Predictions of a model fitted to DFT for real and hypothetical materials (not first-principles results).

compound, space group, theory, ion-clamped dielectric constant
triclinic SnMnLaCaO6, P1, ML-r2SCAN+U and HSE06, 4.44